However they are worded, all statements below give machine-learned estimates of the named method's results, not calculations or measurements. Some random noise has been added.

System: Cl on the Si sublattice directly beside a single Zr interstitial in Si; functional: estimated HSE06; binding energy (separated minus paired, all defects neutral): 2.11 eV.
Next is the defect in Si (Fd-3m) made by adding an interstitial Cl atom to the vacancy-centred Te3V cluster (remark: all defects neutral), where estimated HSE06 puts the interstitial trapping energy at 2.85 eV.
Method: estimated HSE06; property: pairwise binding energy; structure: one W atom in place of a host Ge atom paired with the Li-on-Ge substitution at nearest-neighbour distance in SiGe, ordered as zinc blende (the real alloy is random) (remark: all defects neutral); value: 0.5 eV.
In the estimated HSE06 description of the Fe interstitial immediately neighbouring one H atom in place of a host O atom in CeO2, the pairing energy (isolated neutral defects minus neutral pair, positive if bound) is 2.4 eV.
The work of adhesion (energy per area to part the interface into relaxed surfaces, leaving the impurity where the energy is lower) that estimated r2SCAN+rVV10 assigns to the Ti(0001)-on-niobium monoxide-type NbO(110) interface carrying C at an areal density of 7.3 nm^-2 (remark: this method has passed no lab check, and failed one on pairs that react) is 4.0 J/m².
With the estimated r2SCAN+rVV10 functional, the work of separation for a film of Cu(001) on rock salt-type VN(110) with an amount of Mn equivalent to 0.77 ML at the interface (remark: this method has passed no lab check, and failed one on pairs that react) works out to 3.8 J/m².
The estimated HSE06 functional places the pairing energy (isolated neutral defects minus neutral pair, positive if bound) for a complex of an interstitial Ag atom and C at an interstitial site at nearest-neighbour separation in monoclinic HfO2 at about 2.3 eV.
As for a single F atom replacing O as a nearest neighbour of the Ta_Ti substitutional defect in anatase TiO2, the binding energy (energy released when two neutral defects form a neutral pair) with estimated HSE06 comes out at 0.54 eV.
The estimated r2SCAN+rVV10 result for the impurity-modified work of separation of Pd(001) deposited over an amount of C equivalent to 0.89 ML on X2 oxyorthosilicate-type Y2SiO5(-111) (remark: this method failed a lab check: a work of adhesion's change between two substrates) is 0.8 J/m2.
Based on estimated HSE06, the attachment energy (one extra neutral interstitial joining a neutral cluster, positive if bound) for the complex formed when an interstitial Hf atom joins a vacancy with one Mg on neighbouring lattice sites in silicon is estimated at 3.2 eV.
Based on estimated HSE06, the interstitial detachment energy (cost of moving the added interstitial far from the cluster, all species neutral) for a single Nb interstitial added to a cluster of three Be substituted next to a vacancy in silicon is estimated at 2.2 eV.
With exchange and correlation described by estimated r2SCAN+rVV10, the interfacial work of separation (both surfaces relaxed, impurity retained by the one that binds it more strongly) for Pt(001) bonded to SrMoO4(112) (scheelite structure) with Mg at 7.4 atoms per nm² in between (remark: this method failed a lab check: a work of adhesion's change between two substrates) is 1.2 J/m².
Based on estimated HSE06, the pair stabilization energy (energy saved by combining two neutral defects into a neutral complex) for substitutional Sn on the Si site and substitutional Cl on the Si site in adjacent positions in the silicon lattice is estimated at about 0.7 eV.
Based on estimated HSE06, the defect-pair binding energy for a defect pair in Si with the Ta_Si substitutional defect next to a single Fe atom replacing Si (remark: all defects neutral) is estimated at 2.3 eV.
In this work, the work of adhesion (energy per area to part the interface into relaxed surfaces, leaving the impurity where the energy is lower) for the Pd(001)/Sr-ended orthorhombic perovskite-type SrSnO3(010) stack with Zr at 0.22 monolayer coverage between the layers (remark: this method failed a lab check: a work of adhesion's change between two substrates) at the estimated r2SCAN+rVV10 level is about 2.04 J/m².
For Sb on the Si sublattice as a nearest neighbour of the C_Si substitutional defect in SiGe (remark: all defects neutral), the defect-pair binding energy expected from estimated HSE06 is 0.1 eV.
According to estimated HSE06, the sequential binding energy (energy with which the preformed neutral cluster holds one further neutral interstitial) for one H atom in an interstitial position held at a vacancy decorated with one Ge on adjacent substitutional sites in silicon equals about 2.4 eV.
Estimated r2SCAN relaxed work of adhesion for an interface holding 9.4 N atoms per square nanometre between Ag(111) and TaN(001) (rock salt structure) (remark: not checked against measurements): 0.5 J/m².
